Surrogate-model predictions

RuAl(100) grown on Mo$_{3}$Si(100); ML-r2SCAN+rVV10; interfacial work of separation 6.01 J m-2
Rb$_{2}$O(111) grown on LiI(110); ML-r2SCAN+rVV10; interfacial work of separation 0.26 J m-2
YSe(100) grown on TiAl(110); ML-r2SCAN+rVV10; interfacial work of separation 2.02 J m-2
YRh$_{2}$(110) grown on Pb(111); ML-r2SCAN+rVV10; interfacial work of separation 2.44 J m-2
ScB$_{2}$(11$\bar{2}$0) grown on PaAs$_{2}$(001); ML-r2SCAN+rVV10; interfacial work of separation 1.9 J m-2
Ta(110) grown on ZnGa$_{2}$O$_{4}$(110); ML-r2SCAN+rVV10 (remark: this method failed a lab check: work of separation); interfacial work of separation 3.18 J m-2
Ir$_{2}$P(100) grown on PrPt$_{2}$(100); ML-r2SCAN+rVV10; interfacial work of separation 4.29 J m-2
AuSn(0001) grown on cubic CdSe(111)A; ML-r2SCAN+rVV10 (remark: this method failed a lab check: work of separation); interfacial work of separation 1.18 J m-2
Ge(110) grown on Na$_{2}$Te(110); ML-r2SCAN+rVV10; interfacial work of separation 0.66 J m-2
BaZnOS(010) grown on Cu$_{3}$TaTe$_{4}$(100); ML-r2SCAN+rVV10; interfacial work of separation 0.49 J m-2
film of W(110) on SrF$_{2}$(111) (fluorite type); ML-r2SCAN+rVV10 (remark: this method failed a lab check: a work of adhesion's change between two substrates); interfacial work of separation 0.62 J m-2
Nb$_{3}$B$_{2}$(100) grown on ZrS$_{2}$(0001); ML-r2SCAN+rVV10 (remark: this method failed a lab check: work of separation); interfacial work of separation 1.91 J m-2
LaZn(110) grown on ScSi(010); ML-r2SCAN+rVV10; interfacial work of separation 1.73 J m-2
Ta$_{2}$Si(101) grown on CuAl(001); ML-r2SCAN+rVV10; interfacial work of separation 3.54 J m-2
RuAl(100) grown on Rb$_{2}$SnCl$_{6}$(111); ML-r2SCAN+rVV10 (remark: this method failed a lab check: work of separation); interfacial work of separation 1.41 J m-2
I41md NbP(001) on Fm-3m ScS(100); ML-r2SCAN+rVV10; interfacial work of separation 2.23 J m-2